{"formula": "FrIn(SO4)2", "sg": "C2/m, #12", "xc": "ML-HSE06", "ε_inf": 2.45}